Estimated by a model fitted to DFT

ML-predicted hybrid DFT (HSE06) predicts that Ti_In–Cr_i in bixbyite indium(III) oxide in Ia-3, no. 206 has a complex binding energy (Fermi level in the middle of the gap, energy released on pairing) of -0.49 eV.
ML-hybrid DFT (HSE06) gives Hf_Sc–V_Sc in cubic scandia in Ia-3, no. 206 (remark: shallow levels aren't counted) a double donor level (2+/+) above Ev of 0.67 eV.
ML-DFT (r2SCAN) predicts that interstitial antimony diffusion in orthorhombic yttrium fluoride (q = -1) has a migration barrier of 0.63 eV.
surrogate hybrid DFT (HSE06) gives C_O–Sb_Be in wurtzite beryllium oxide in P63mc, no. 186 a complex binding energy ((C_O–Sb_Be)^2+ from C_O^0 + Sb_Be^2+, energy released on pairing) of 4.17 eV.
estimated hybrid DFT (HSE06) predicts that a vanadium atom occupying a silicon lattice site neighboring a vanadium atom occupying a silicon lattice site in 4H-silicon carbide in P63mc, no. 186 has a complex binding energy (neutral pair from neutral constituents, energy released on pairing) of 0.48 eV.
ML-hybrid DFT (HSE06) gives Cd on Hf's site next to interstitial H in HfO2 in Pca21 a complex binding energy ((Cd_Hf–H_i)^3- from Cd_Hf^2- + H_i^-, energy released on pairing) of 0.05 eV.
ML-hybrid DFT (HSE06) gives Au_Si–F_i in zinc-blende Si0.5Ge0.5 in F-43m, no. 216 (atomically ordered alloy) (remark: shallow levels aren't counted) an acceptor level (0/-) above Ev of 0.52 eV.
surrogate DFT (r2SCAN) predicts that interstitial lanthanum diffusion in zinc-blende boron nitride (q = +3) has a migration barrier of 3.05 eV.